Estimated by a model fitted to DFT

Within ML-predicted HSE06, an extra, interstitial Na atom beside substitutional S on the Si sublattice in silicon is found to have a binding energy with the Fermi level at mid-gap of 0.35 eV.